SrAl2Sn2 (space group P-3m1); ML-r2SCAN; lowest plasmon frequency 12 eV
Ga4Mg5Ba2 (space group No. 69); ML-r2SCAN; lowest plasmon frequency 11 eV
InAlSc (space group No. 194); ML-r2SCAN; lowest plasmon frequency 14 eV
CsSc7H4Pd16 (space group No. 12); ML-r2SCAN; lowest plasmon frequency 9 eV
LaScFe2In (space group I-4m2); ML-r2SCAN; lowest plasmon frequency 13 eV
FePd7Be8 (space group Pm-3m); ML-r2SCAN; lowest plasmon frequency 18 eV
Ba12Zn10IrAu (space group P2); ML-r2SCAN; lowest plasmon frequency 8 eV
BiMgLi2 (space group No. 225); ML-r2SCAN+rVV10; lowest plasmon frequency 11 eV
Zr2TaSi3 (space group Cmmm); ML-r2SCAN; lowest plasmon frequency 19 eV
La5Y5ZnPd6Ru (space group P2/m); ML-r2SCAN; lowest plasmon frequency 11 eV
LaHfGaGe3 (space group Amm2); ML-r2SCAN; lowest plasmon frequency 15 eV
MgCaGe6 (space group No. 123); ML-r2SCAN; lowest plasmon frequency 15 eV